Approximate values from a learned model for materials that may not exist:

ML-r2SCAN run on La2In2PtRh2 in C2/m, #12 finished: sunlight absorbed by an opaque piece = 44 %
ML-r2SCAN run on VNi4Mo in P-3m1, #164 finished: sunlight absorbed by an opaque piece = 34 %
ML-r2SCAN run on Ti4Sb2SP in P-3m1, #164 finished: sunlight absorbed by an opaque piece = 47 %
ML-r2SCAN run on FeTc3Ni16 in P-42m, #111 finished: sunlight absorbed by an opaque piece = 30 %
ML-r2SCAN run on Ti2IrZn in P4/mmm, #123 finished: sunlight absorbed by an opaque piece = 43 %
ML-r2SCAN run on Cu2Rh in Pnma finished: sunlight absorbed by an opaque piece = 31 %
ML-r2SCAN run on Mg3CoCu in Cmcm, #63 finished: sunlight absorbed by an opaque piece = 32 %
ML-r2SCAN run on RhMg9Ge2 in P4/mmm, #123 finished: sunlight absorbed by an opaque piece = 36 %